Learned estimates of DFT results for real and hypothetical materials (not simulated directly):

[ML-DFT (r2SCAN)] intermetallic Ag2Zn7 [R-3m]: permittivity at 633 nm (ε1) = -22.1
[ML-DFT (r2SCAN)] intermetallic Y3MgNi8 [R3m]: permittivity at 633 nm (ε1) = -7.9